Machine-learning estimates, not calculations

hexagonal MoTe2(0001) on a PbBr2(001) substrate; ML-predicted r2SCAN+rVV10; separation work 0.25 J/m2
BiTaO4(010) on a MgAl2C2(0001) substrate; ML-predicted r2SCAN+rVV10; separation work 1.07 J/m2